- glassy tin gallium zinc zirconium oxide (Ga/(Sn+Ga+Zn+Zr) = 0.3, Zn/(Sn+Ga+Zn+Zr) = 0.16, Zr/(Sn+Ga+Zn+Zr) = 0.1): ML-r²SCAN+rVV10 (remark: a learned potential made the glass) energy of formation from the elements -2.00 eV/atom
- two-layer ScPS3: ML-r²SCAN+rVV10 (remark: this method failed a lab check) work of adhesion 0.244 J m-2
- PtCuMg2Ba2F12 in P21/c: ML-r²SCAN and HSE06 electronic contribution to the dielectric constant 2.35
- Zn3P2 in P42/nmc: ML-DFT-HSE06 predicted band gap Eg 1.12 eV